Values estimated by a neural network for known or invented materials

| Crystal | Symmetry | Case | Method | Remark | Result |
|---|---|---|---|---|---|
| TmCu2Ge | Pnma | - | ML-r2SCAN meta-GGA | - | rigidity modulus 57 GPa |
| Th3Sn2Se8 | C2/m | Al on Th's site | ML-r2SCAN+rVV10 with HSE06 band edges | further charges may be stable | acceptor ionization energy (-1/0) 0.21 eV |
| AgTi2(VO4)3 | C2/m | - | ML-HSE06 hybrid DFT | - | predicted energy gap 2.62 eV |
| UCrBa2O6 | Fm-3m, No. 225 | - | ML-HSE06 hybrid DFT | - | ion-clamped dielectric constant 4.58 |
| Pt5Au2Ce | Fmmm, No. 69 | - | ML-r2SCAN meta-GGA | - | bulk elastic modulus 182 GPa |
| In0.625Al0.25Ga0.125As/Al0.25Ga0.75As0.5Sb0.5 interface, pseudomorphic on GaAs(001) | - | - | ML-HSE06 + SOC | this method failed a lab check | VBM of In0.625Al0.25Ga0.125As relative to Al0.25Ga0.75As0.5Sb0.5 -0.45 eV |
| stannous sulfide (001) | Cmcm, No. 63 | - | ML-r2SCAN+rVV10 | - | specific surface energy 0.31 J m-2 |
| orthorhombic TiSi(210) on cubic CdS(111)A, lattice match 2 | - | - | ML-r2SCAN+rVV10 with HSE06 band edges | this method failed a lab check | n-type Schottky barrier 0.38 eV |
| Ni7Ti3P4 (20-1) | C2/m, No. 12 | - | ML-r2SCAN meta-GGA | - | specific surface energy 1.99 J m-2 |
| ThSc2NbVIn | Imma | - | ML-r2SCAN meta-GGA | - | bulk elastic modulus 79 GPa |
| Er3MgInSi | P4/nmm | - | ML-r2SCAN meta-GGA | - | plasma frequency 2.94 eV |
| BiMgBaAs | R3m, No. 160 | - | ML-r2SCAN+rVV10 | - | bulk elastic modulus 37.5 GPa |
| YCuS2 | P212121 | at 300 K | ML-r2SCAN meta-GGA | - | lattice contribution to thermal conductivity in the isotopically pure limit 1.32 W m⁻¹ K⁻¹ |
| Ni3V5Hf2 (001) | Pmma, No. 51 | - | ML-RPBE | - | ΔE_H (RPBE) -0.91 eV |
| InZn2Ca | Pmma, No. 51 | neutral In vacancy (V_In), In-rich | ML-r2SCAN meta-GGA | - | defect formation enthalpy ΔHf 1.19 eV |
| Bi3TmS6 | R-3m, No. 166 | - | ML-r2SCAN+rVV10 | - | bulk elastic modulus 39.5 GPa |